Surrogate-model predictions

Crystal  Theory  Work of interfacial separation [J m-2]
cubic Fe(100)/bcc Na(100)  ML-predicted r2SCAN+rVV10  1.1